Estimated by a model fitted to DFT

| compound | method | remark | work of separation [J/m²] |
|---|---|---|---|
| P63/mmc Zr(10-11) on Pm-3m LaPd3(100) | surrogate r2SCAN+rVV10 | - | 4.37 |
| Ta(111) on a hexagonal MoS2(0001) substrate | surrogate r2SCAN+rVV10 | this method failed a lab check: work of separation | 1.69 |
| LaMg2(110) on a PtCoO2(01-12) substrate | surrogate r2SCAN+rVV10 | - | 3.11 |
| Ti5Si3(0001) on a SrSn2As2(0001) substrate | surrogate r2SCAN+rVV10 | - | 2.02 |
| Zn2V2O7(021) on a Gd2O3(110) substrate | surrogate r2SCAN+rVV10 | - | 1.63 |
| P42/nmc Nb4O5(201) on Fm-3m CaF2(111) | surrogate r2SCAN+rVV10 | this method failed a lab check: work of separation | 0.83 |
| Pd3Sn(100) on a MgV2O6(10-1) substrate | surrogate r2SCAN+rVV10 | this method failed a lab check: work of separation | 1.04 |
| MgCN2(01-12) on a SrTe(100) substrate | surrogate r2SCAN+rVV10 | - | 0.34 |
| NiSi(011) on a CuMnAs(100) substrate | surrogate r2SCAN+rVV10 | - | 2.36 |
| Co2MnSi(110) on a SrRuO3(100) substrate | surrogate r2SCAN+rVV10 | - | 2.54 |
| Fd-3m YNi2(100) on Im-3m W(110) | surrogate r2SCAN+rVV10 | - | 4.16 |
| MnSb(10-10) on a PdGa(100) substrate | surrogate r2SCAN+rVV10 | - | 1.5 |
| P63/mmc C(0001) on F-43m BP(111)B | surrogate r2SCAN+rVV10 | this method failed a lab check: work of separation | 0.34 |
| Ca(111)–rock salt-structured KCl(110) interface | surrogate r2SCAN+rVV10 | this method failed a lab check: a work of adhesion's change between two substrates | 0.47 |
| Fm-3m ErSb(100) on Pm-3m PbTiO3(100) | surrogate r2SCAN+rVV10 | this method failed a lab check: work of separation | 1.17 |
| ScGe2(010) on a VTc(110) substrate | surrogate r2SCAN+rVV10 | - | 4.07 |
| Pm-3m YZn(111) on R-3m YOF(0001) | surrogate r2SCAN+rVV10 | this method failed a lab check: work of separation | 0.82 |
| I4/mmm Pa(110) on P3121 AlPO4(0001) | surrogate r2SCAN+rVV10 | this method failed a lab check: work of separation | 2.45 |
| Fd-3m Ti2C(111) on P-62m TaN(10-10) | surrogate r2SCAN+rVV10 | - | 6.28 |
| Ni3Sn4(20-1) on a Pt(111) substrate | surrogate r2SCAN+rVV10 | - | 3.32 |
| Os(0001) on a CaCd2Sb2(01-11) substrate | surrogate r2SCAN+rVV10 | this method failed a lab check: work of separation | 2.26 |
| FeNi(100) on a Hf(10-11) substrate | surrogate r2SCAN+rVV10 | - | 4.4 |
| I4/mmm MoSi2(001) on P63/mmc LiO(10-10) | surrogate r2SCAN+rVV10 | this method failed a lab check: work of separation | 0.69 |
| TiRu(110) on a bcc W(100) substrate | surrogate r2SCAN+rVV10 | - | 5.24 |
| Fm-3m BaF2(111) on R-3m RbTbSe2(0001) | surrogate r2SCAN+rVV10 | - | 0.2 |
| Immm Nb3B4(101) on P63/mmc CuS(0001) | surrogate r2SCAN+rVV10 | - | 3.48 |
| PtCoO2(11-20) on a SrCl2(111) substrate | surrogate r2SCAN+rVV10 | this method failed a lab check: work of separation | 0.6 |
| Fd-3m SrPd2(100) on P21/c Ca3WO6(010) | surrogate r2SCAN+rVV10 | this method failed a lab check: work of separation | 1.33 |
| Ce(001)–Al-terminated 211 MAX-structured Ti2AlN(0001) interface | surrogate r2SCAN+rVV10 | this method has passed no lab check, and failed one on pairs that react | 2.43 |
| C2/c Cu6Sn5(110) on Pbam Ru5Si3(010) | surrogate r2SCAN+rVV10 | - | 3.26 |
| Pna21 ZnCl2(100) on I4/mmm Cs2HgO2(001) | surrogate r2SCAN+rVV10 | - | 0.29 |
| BiCuS2(001) on a Cu3TaTe4(100) substrate | surrogate r2SCAN+rVV10 | - | 0.52 |